The following values are all machine-learning estimates of the named functional's results, rather than calculations or measurements. Some random noise has been added.

For a vacant site bordered by one Ge and one C in substitutional positions in Si (Fd-3m), ML-estimated HSE06 gives the total binding energy (neutral cluster relative to all its separate neutral parts, positive if bound) as about 1.5 eV.
For the stepwise interstitial binding energy of the complex formed when the Ti interstitial joins a dopant-vacancy complex of composition Mg3V in Ge (Fd-3m) (remark: all defects neutral), ML-estimated HSE06 yields 2.18 eV.
With exchange and correlation described by ML-estimated HSE06, the defect-pair binding energy (all species neutral, positive for attraction) for a substitutional Ag atom adjacent to substitutional Zn on the Ge site in Ge (Fd-3m) is 0.63 eV.
According to ML-estimated HSE06, the pair binding energy for P substituting for O next to C substituting for O in polar orthorhombic HfO2 (remark: all defects neutral) equals about 2.31 eV.
Method: ML-estimated r2SCAN; property: interface segregation energy (referenced to the dopant inside the semiconductor, negative if the best interface site attracts it); structure: the S-on-Si substitution where V3Ge meets Si(001) (remark: an idealized interface); value: -2.25 eV.
The entry for the Ba(110)/rock salt-type TiN(110) junction incorporating C at a dose of 7.9e14 cm^-2 (remark: this method has passed no lab check, and failed one on pairs that react) records the ML-estimated r2SCAN+rVV10 relaxed film-substrate work of separation as 1.8 J/m2.
The ML-estimated r2SCAN functional places the solute segregation energy (energy with the dopant at its preferred interface site less that with it in the semiconductor) for As at a site normally held by Si at the Ta/Si(110) interface (remark: an idealized interface) at about -0.53 eV.
